# ML estimates for real and hypothetical materials

Calculations on orthorhombic Al2Ga21Fe5Au3 (Pnma) with ML-r2SCAN yield a predicted band gap E_g of 0.00 eV.
Calculations on a neutral Si vacancy in NiAlSi2P4 (I-42m) (Si-rich) with ML-r2SCAN yield a defect formation enthalpy ΔH_f of 2.03 eV.
With ML-r2SCAN, we obtain for rhombohedral Na4CeSm2In2O10 (R-3) (remark: 4f levels left out) a predicted band gap E_g of 2.68 eV.
Calculations on Cm B4C(010) on R-3 MgTiO3(0001) with ML-r²SCAN+rVV10 (remark: this method failed a lab check) yield a W_sep of 2.05 J m⁻².
Calculations on orthorhombic Pd3Au3Bi2 (Pmmm) with ML-r2SCAN yield a free-carrier plasma frequency of 4.80 eV.
With ML-r2SCAN, we obtain for Y3ScTeC2Se (P3m1) a shear elastic modulus of 66 GPa.
Calculations on CuPd(110) on Zr-terminated CaZrO3(010) (orthorhombic perovskite type) with ML-r²SCAN+rVV10 (remark: this method failed a lab check) yield a W_sep of 1.42 J m⁻².
Calculations on the (111) cubic SPt3 surface (Pm-3m) with an ML model of the study of adsorption in HSE06 (starting from r²SCAN+rVV10's structures) yield an E_ads of CO (HSE06) of -1.63 eV.
Calculations on amorphous Ge32Sb8Se60 with ML-HSE06 (remark: a learned potential made the glass) yield a predicted electronic gap not counting tail states of 2.06 eV.
With ML-r²SCAN+rVV10, we obtain for a film of rhombohedral BaTiO3(11-20) on hexagonal BeO(10-10) (remark: this method failed a lab check) a W_sep of 1.18 J m⁻².
With ML-r²SCAN+rVV10 with HSE06 band edges, we obtain for S on Se's site in InSe (C2/m) (remark: further charges may be stable) an ε(+1/0) − E_v of 0.01 eV.
With ML-HSE06, we obtain for Sr0.52Si0.4Ti0.08O1.48 glass (remark: a learned potential made the glass) a predicted energy gap including band tails of 4.92 eV.